These calculated values have been blurred a little, so none is exact

Boron on the aluminum site in wurtzite AlN was studied in approximate HSE06 hybrid DFT, where its transition level ε(+/0) measured down from the CBM equals 5.49 eV. A complex of beryllium on the gallium site and beryllium on the gallium site in β-Ga2O3 was studied in approximate HSE06 hybrid DFT (remark: the host may rearrange around Be_Ga–Be_Ga(+1)), where its transition level ε(+/0) measured down from the CBM equals 3.32 eV. Within approximate HSE06 hybrid DFT, a complex of fluorine on the oxygen site and silicon on the scandium site in cubic Sc2O3 is found to have a transition level ε(2+/0) measured down from the CBM of 1.29 eV. Within approximate HSE06 hybrid DFT, vanadium (V, which isn't a vacancy) on Si's site next to a vacancy of C in 4H-SiC [P63mc] is found to have a transition level ε(−/2−) measured down from the CBM of 0.87 eV. A complex of aluminum on the tin site and indium on the tin site in cassiterite (SnO2) was studied in approximate HSE06 hybrid DFT, where its transition level ε(−/2−) measured down from the CBM equals 1.47 eV. A complex of boron on the silicon site and a nitrogen antisite on the oxygen site in orthorhombic Si2N2O [No. 36] was studied in approximate HSE06 hybrid DFT, where its transition level ε(0/−) measured down from the CBM equals 4.81 eV. Within approximate HSE06 hybrid DFT, a complex of oxygen on the nitrogen site and a gallium-site vacancy in wurtzite GaN [No. 186] is found to have a transition level ε(−/2−) measured down from the CBM of 1.95 eV. A complex of nitrogen on the oxygen site and tantalum on the zirconium site in baddeleyite (ZrO2) was studied in approximate HSE06 hybrid DFT, where its transition level ε(5+/3+) measured down from the CBM equals 3.89 eV. Within approximate HSE06 hybrid DFT, In on Hf's site next to S on O's site in monoclinic HfO2 [P21/c] (remark: In_Hf–S_O(+5) can rearrange into a lower defect; In_Hf–S_O(+5) may not be converged; a level of In_Hf–S_O may be missing) is found to have a transition level ε(5+/3+) measured down from the CBM of 4.93 eV. Within approximate HSE06 hybrid DFT, a tellurium-vacancy complex in diamond cubic Si [No. 227] is found to have a transition level ε(0/−) measured down from the CBM of 0.56 eV. Within approximate HSE06 hybrid DFT, a complex of cadmium on the indium site and zinc on the indium site in zinc-blende InP [No. 216] (remark: the host may rearrange around Cd_In–Zn_In(0); Cd_In–Zn_In(-1) may not be converged) is found to have a transition level ε(0/−) measured down from the CBM of 1.17 eV. Ge on Si's site next to a vacancy of N in beta-Si3N4 [P63/m] was studied in approximate HSE06 hybrid DFT, where its transition level ε(0/−) measured down from the CBM equals 2.49 eV. Within approximate HSE06 hybrid DFT, interstitial H next to interstitial H in ZrSiO4 [I41/amd] is found to have a transition level ε(0/2−) measured down from the CBM of 1.06 eV. Within approximate HSE06 hybrid DFT, a complex of oxygen on the fluorine site and a calcium-site vacancy in cubic CaF2 (remark: O_F–v_Ca(+1) can rearrange into a lower defect; the host may rearrange around O_F–v_Ca(+1); O_F–v_Ca can rearrange into a lower defect) is found to have a transition level ε(2+/+) measured down from the CBM of 9.27 eV. A complex of carbon on the oxygen site and hafnium on the silicon site in α-quartz SiO2 was studied in approximate HSE06 hybrid DFT (remark: C_O–Hf_Si(+1) may not be converged; the host may rearrange around C_O–Hf_Si(+1)), where its transition level ε(+/0) measured down from the CBM equals 4.78 eV. A complex of zinc on the copper site and an interstitial hydrogen atom in cuprite Cu2O was studied in approximate HSE06 hybrid DFT, where its transition level ε(+/0) measured down from the CBM equals 2.01 eV. A complex of gallium on the aluminum site and nitrogen on the oxygen site in α-Al2O3 [No. 167] was studied in approximate HSE06 hybrid DFT, where its transition level ε(3+/2+) measured down from the CBM equals 7.19 eV.